Neural-network predictions for known or invented materials.

compound; space group; system; functional; remark; result
WSe2; P6_3/mmc; antisite Se on the W sublattice; ML-HSE; further charges may be stable; charge-state transition level (0/-) referenced to the VBM 0.84 eV
IrPt2Zn8; Immm; -; ML-r²SCAN; -; estimated energy gap 0.00 eV
HfLuAlON glass (31 at.% Hf, 4.5 at.% Lu, 1.9 at.% Al, 45.1 at.% O and 17.6 at.% N); -; -; ML-r2SCAN+rVV10; a learned potential made the glass; formation energy E_f -3.13 eV/atom
Ba2Zr13Te22; P2_1; neutral vacant Ba site, Ba-rich conditions; ML-r2SCAN+U; -; ΔE_f 3.59 eV
MoP2O7; P2_1/c; vacant O site; ML-r2SCAN with HSE06 band edges; further charges may be stable; charge-state transition level (+/0) referenced to the VBM 1.24 eV
Mn3(VO4)2; P4_332; -; ML-r2SCAN+U; -; estimated energy gap 2.17 eV
NaZnIn3Bi4; R3; -; ML-r2SCAN+rVV10; -; shear modulus μ 13.6 GPa
Sn3IrF3; R-3c; (01-18) surface; ML-r2SCAN+rVV10; -; ionisation energy 4.83 eV
Hf4AsTe3; P6_3/mmc; (10-12) surface plane; ML-r2SCAN+rVV10; -; WF 3.62 eV
silicon potassium oxide glass (K/(Si+K) = 0.35); -; -; ML-r²SCAN; a learned potential made the glass; low-frequency dielectric constant 5.69
Bi2S3; R-3m; vacant S site, in the growth environment that most promotes this defect; ML-r2SCAN+rVV10 with HSE06 band edges; further charges may be stable; formation energy for E_F in the middle of the band gap 0.28 eV
S-Ge-As glass (10 at.% Ge and 5 at.% As, balance S); -; -; ML-HSE; a learned potential made the glass; estimated electronic gap not counting tail states 3.16 eV
P63/mmc Ru(10-11) on Cmm2 V2MoO8(010); -; -; ML-r2SCAN+rVV10 with HSE06 band edges; this method failed a lab check; n-SBH -0.13 eV
Rh (001)–LaPO4 (001) (monazite structure) interface; -; -; ML-r2SCAN+rVV10; this method failed a lab check; work of separation 1.05 J m⁻²
SiBON glass (36.2 at.% Si, 2.3 at.% B, 32.6 at.% O and 28.9 at.% N); -; -; ML-r2SCAN+rVV10; a learned potential made the glass; density (d) 2.63 g/cc
Sc3FeO7; P21; -; ML-r2SCAN+U; without LO-TO splitting; highest optical phonon frequency at Γ 732 cm⁻¹